Machine-learning estimates, not calculations

## 4H-SiC in P63mc, complex of platinum replacing a carbon atom and an extra, interstitial fluorine atom
estimated HSE06 results
remark: shallow levels aren't counted
transition level above valence band (+3/+2): 0.53 eV

## monoclinic hafnium dioxide, complex formed by a missing Hf atom and a vanadium interstitial defect
estimated hybrid DFT (HSE06) results
remark: shallow levels aren't counted
(2+/+) double donor level above the valence band: 0.92 eV

## θ-Al2O3, nearest-neighbor pair of a F_i interstitial and phosphorus replacing an aluminum atom
ML-HSE06 results
remark: shallow levels aren't counted
+2/+1 ionization level above the VBM: 0.14 eV

## silicon, extra Cu atom between lattice sites adjacent to a single Pd atom replacing Si
ML-predicted HSE06 results
remark: shallow levels aren't counted
energy of the +1/0 transition above the valence band top: 0.48 eV